ML-r2SCAN+rVV10 gives Cs3KCl4 in Cmmm a predicted band-gap energy (incl. SOC) of 5.26 eV.
ML-HSE06 predicts that LaAuSb in Cm has a predicted band-gap energy (incl. SOC) of 0.17 eV.
ML-r2SCAN gives TlAuI<sub>2</sub> in Cc, #9 a predicted band-gap energy (incl. SOC) of 1.95 eV.
ML-HSE06 gives Mo<sub>2</sub>YZrTe<sub>4</sub> in P2/m, #10 a predicted band-gap energy (incl. SOC) of 0.01 eV.